Estimates, from a fitted model

Table. ML-estimated formation enthalpy [eV/at.].
Ge₃Yb = -0.45
Ca(GaH4)2 = -0.13
Al₂CaH₈ = -0.22
RhBr3 = -0.59
Gd₂Ir₂Se₇ = -1.11
cubic C₃O₉Se₂ [#199] = -1.01
cubic Br₈CaLi₆ [#225] = -1.92
Eu₀.₈Dy₀.₂CoO₂.₉₈₂ = -2.49
GdIrO₃ = -2.32
Pb₀.₉₉Mg₀.₀₁Te = -0.37
CdCo₂O₄ = -1.35
GaH₆K₃ = -0.27
YGa12 = -0.21
Ga(ClO3)3 = -0.38
Be13Ca = -0.07
Na3Al2In2H6N7 = -0.50